crystal & symmetry & method & remark & top zone-centre optical mode [cm-1] \\
\hline
NiVO(PO$_{4}$)$_{2}$ & Pnma & ML-r²SCAN+U & without LO-TO splitting & 1243 \\
KSiF$_{5}$ & Pc & ML-r2SCAN & without LO-TO splitting & 827 \\
Fr$_{3}$P$_{2}$Cl$_{9}$ & P-3m1 & ML-r²SCAN+rVV10 & without LO-TO splitting & 364 \\
Li$_{3}$Si$_{2}$B$_{3}$Sb & Cm & ML-r2SCAN & without LO-TO splitting & 935 \\
BaCoSbO$_{5}$ & C2/c & ML-r²SCAN+U & without LO-TO splitting & 776 \\
CoIn2Sn2 & C2/m & ML-r2SCAN & without LO-TO splitting & 220 \\
Tl$_{2}$Co$_{2}$SiPd$_{4}$F$_{18}$ & Pm & ML-r²SCAN+U & without LO-TO splitting & 740 \\
In$_{2}$Bi$_{3}$Te$_{3}$Pt$_{3}$S$_{3}$ & P-1 & ML-r2SCAN & without LO-TO splitting & 276 \\